At the ML-r²SCAN level, a-Ta<sub>0.43</sub>Sr<sub>0.19</sub>Zr<sub>0.19</sub>Hf<sub>0.19</sub>O<sub>2.025</sub> (remark: a learned potential made the glass) shows a static dielectric constant of 18.0.
According to ML-r2SCAN+rVV10, a-Si<sub>0.53</sub>Ba<sub>0.3</sub>Al<sub>0.17</sub>O<sub>x</sub>N<sub>y</sub> (N/(N+O) = 0.26) (remark: a learned potential made the glass) has an elastic modulus of 77 GPa.
According to ML-r2SCAN+D4, Si<sub>3</sub>Te<sub>2</sub>S<sub>14</sub> in No. 1 has a bulk modulus K of 13.1 GPa.
At the ML-r2SCAN+rVV10 level, a (010)-oriented surface of Mg<sub>4</sub>Sc<sub>3</sub>Ta<sub>4</sub>Ga<sub>3</sub>Pd<sub>16</sub> in No. 8 shows a surface energy σ of 1.78 J m⁻².